# Machine-learning estimates for real and hypothetical materials (not first-principles results)

Compound & Symmetry & Method & Result \\
\hline
KPd6Se2 & Aem2 & ML-r2SCAN+rVV10 & predicted energy gap including spin-orbit interaction 0.01 eV \\
Na$_3$BiF$_6$ & C2/m, no. 12 & ML-r2SCAN & predicted min. direct gap (incl. SOC) 4.64 eV \\
HfTaCPb & P$\bar{3}$m1, no. 164 & ML-r2SCAN & bulk modulus 131 GPa \\
MgZrRhTl & F$\bar{4}$3m, no. 216 & ML-r2SCAN shifted to the HSE06 gap & photon energy at which the direct absorption coefficient reaches 10 μm⁻¹ 1.61 eV \\